Surrogate-model predictions

When Pnma IrGe(001) on R-3m MgCN2(11-20) is calculated with ML-estimated r²SCAN+rVV10 (remark: this method failed a lab check: work of separation), the work of interfacial separation is 0.74 J m-2.
We ran ML-estimated r²SCAN+rVV10 on Re(0001) on BeAl2O4(101) (olivine structure) (remark: this method failed a lab check: a work of adhesion's change between two substrates) and found that its work of separation (WoS) is 1.68 J m-2.
We ran ML-estimated r²SCAN+rVV10 on a film of monoclinic PbTi3O7(001) on trirutile ZnSb2O6(100) and found that its work of interfacial separation is 0.76 J m-2.
We ran ML-estimated r²SCAN+rVV10 on a film of hexagonal TaS2(0001) on tetragonal MgSiAs2(110) (remark: this method failed a lab check: work of separation) and found that its work of interfacial separation is 0.53 J m-2.
When a film of MAX-phase Ti2AlN(0001) on fcc Ni(111) is calculated with ML-estimated r²SCAN+rVV10, the work of interfacial separation is 5.71 J m-2.
We ran ML-estimated r²SCAN+rVV10 on a film of cubic Cu3Au(100) on rhombohedral Bi2GeTe4(0001) (remark: this method failed a lab check: work of separation) and found that its work of interfacial separation is 1.22 J m-2.
When a film of tetragonal SrNb4O6(001) on cubic InAs(110) is calculated with ML-estimated r²SCAN+rVV10 (remark: this method failed a lab check: work of separation), the work of interfacial separation is 0.89 J m-2.
We ran ML-estimated r²SCAN+rVV10 on a film of cubic TmMg(110) on CrB-type NiB(111) and found that its work of interfacial separation is 3.43 J m-2.
We ran ML-estimated r²SCAN+rVV10 on a film of TiSi2(021) (Cmcm) on cubic NaCl(110) (remark: this method failed a lab check: work of separation) and found that its work of interfacial separation is 0.29 J m-2.
We ran ML-estimated r²SCAN+rVV10 on a film of cubic Li2Se(111) on cubic InP(111)B and found that its work of interfacial separation is 0.7 J m-2.
When Cmcm YSi(111) on P63/mmc MoSe2(0001) is calculated with ML-estimated r²SCAN+rVV10 (remark: this method failed a lab check: work of separation), the work of interfacial separation is 0.6 J m-2.
We ran ML-estimated r²SCAN+rVV10 on Fddd RuAl2(001) on I41/a SrZnF4(001) and found that its work of interfacial separation is 0.87 J m-2.